At the ML-r2SCAN meta-GGA level, a neutral O vacancy in AgCd2GaO4 in I-42m (O-rich) shows a formation energy of 2.60 eV.

According to ML-r2SCAN meta-GGA, tetragonal Rh$_{2}$Fe in No. 140 has a plasma frequency of 4.36 eV.